Estimates from a network trained on simulations for known or invented materials:

According to ML-r2SCAN+rVV10, ruthenium aluminide (110) on calcium tungstate (001) (scheelite type) (remark: this method failed a lab check) has a work of separation of 0.8 J/m².